Estimates for ideal, clean interfaces

ML-estimated r²SCAN+rVV10 gives PtS2(0001) with a SnS(100) overlayer a separation work of 0.4 J/m².
ML-estimated r²SCAN+rVV10 predicts that F-43m InAs(110) on R-3m RbHoS2(10-14) has a separation work of 0.5 J/m².
ML-estimated r²SCAN+rVV10 predicts that ZnGa2O4(100) with a CrB(010) overlayer (remark: this method failed a lab check: work of separation) has a separation work of 3 J/m².
ML-estimated r²SCAN+rVV10 gives Im-3m Li(100) on R-3m NaN3(01-12) (remark: this method failed a lab check: work of separation) a separation work of 0.6 J/m².
ML-estimated r²SCAN+rVV10 predicts that Ta2C(01-11) with a Pt3Ge(112) overlayer has a separation work of 4.2 J/m².
ML-estimated r²SCAN+rVV10 gives P2/c InNbO4(010) on R-3 ZnPtF6(01-12) a separation work of 0.9 J/m².
ML-estimated r²SCAN+rVV10 gives Fm-3m LaMg3(111) on P63/mmc V2AlC(0001) a separation work of 2.7 J/m².
ML-estimated r²SCAN+rVV10 gives P63/mmc Ru(10-11) on P-4m2 Si3Ge(112) [diamond structure (110)] (remark: this method failed a lab check: work of separation) a separation work of 4.1 J/m².
ML-estimated r²SCAN+rVV10 gives Y(0001) on a SrMoO4(112) substrate (remark: this method failed a lab check: a work of adhesion's change between two substrates) an ideal work of separation (W_sep) of 2.3 J/m².
ML-estimated r²SCAN+rVV10 gives Pa-3 RuS2(100) on Fd-3m La2Sn2O7(100) a separation work of 1.2 J/m².
ML-estimated r²SCAN+rVV10 gives Ru(0001) with a PdSb2(110) overlayer a separation work of 2.9 J/m².
ML-estimated r²SCAN+rVV10 predicts that CdCl2(0001) with a BiOI(001) overlayer has a separation work of 0.2 J/m².
ML-estimated r²SCAN+rVV10 gives Sr2TiO4(001) with a BaS(100) overlayer a separation work of 0.5 J/m².
ML-estimated r²SCAN+rVV10 gives TmAu(110) with a Ru(10-11) overlayer a separation work of 3.9 J/m².
ML-estimated r²SCAN+rVV10 predicts that TiO2(101) (I4_1/amd) with a Mg(10-11) overlayer (remark: this method failed a lab check: work of separation) has a separation work of 1.5 J/m².
ML-estimated r²SCAN+rVV10 gives Tl(0001) on SiO2(110) (rutile structure) (remark: this method failed a lab check: a work of adhesion's change between two substrates) an ideal work of separation (W_sep) of 0.6 J/m².
ML-estimated r²SCAN+rVV10 gives SiO2(001) (I-42d) with a BaSe(100) overlayer a separation work of 2 J/m².
ML-estimated r²SCAN+rVV10 gives LaTe(100) with a HfB2(10-11) overlayer a separation work of 2.3 J/m².
ML-estimated r²SCAN+rVV10 gives NdGa2(0001) with an α-W(110) overlayer a separation work of 3.6 J/m².
ML-estimated r²SCAN+rVV10 gives TiSi(210) with a TiAl(101) overlayer a separation work of 3.1 J/m².
ML-estimated r²SCAN+rVV10 gives AlO2H(100) with a NaBr(100) overlayer a separation work of 0.5 J/m².
ML-estimated r²SCAN+rVV10 gives Pm-3m Cu3Au(100) on I4/mmm Ca4Sb2O(001) (remark: this method failed a lab check: work of separation) a separation work of 1.5 J/m².
ML-estimated r²SCAN+rVV10 predicts that cubic C(111) with a cubic ZnS(111)B overlayer has a separation work of 2.4 J/m².
ML-estimated r²SCAN+rVV10 predicts that Pb(111) on an YSi(010) substrate (remark: this method has passed no lab check, and failed one on pairs that react) has an ideal work of separation (W_sep) of 1.4 J/m².
ML-estimated r²SCAN+rVV10 predicts that Co2MnGa(110) with a La2BiO2(103) overlayer has a separation work of 1.7 J/m².
ML-estimated r²SCAN+rVV10 gives TiN(001) on a GaPO4(01−12) substrate (remark: this method failed a lab check: a work of adhesion's change between two substrates) an ideal work of separation (W_sep) of 0.8 J/m².
ML-estimated r²SCAN+rVV10 predicts that I4/mmm WSi2(101) on R-3m CaCN2(01-12) (remark: this method failed a lab check: work of separation) has a separation work of 0.6 J/m².
ML-estimated r²SCAN+rVV10 predicts that Cu(111) on a V2C(111) substrate (remark: this method has passed no lab check, and failed one on pairs that react) has an ideal work of separation (W_sep) of 3.2 J/m².
ML-estimated r²SCAN+rVV10 predicts that Fm-3m CoSi2(111) on R3m NiS(10-11) has a separation work of 2 J/m².
ML-estimated r²SCAN+rVV10 gives K2Se(110) with a Na2Se(110) overlayer a separation work of 0.4 J/m².
ML-estimated r²SCAN+rVV10 predicts that Sr2Sn(100) with a NbTe2(20-1) overlayer (remark: this method failed a lab check: work of separation) has a separation work of 1 J/m².
ML-estimated r²SCAN+rVV10 predicts that Pm-3m SrTl(111) on Ccce AuSn4(001) has a separation work of 1.4 J/m².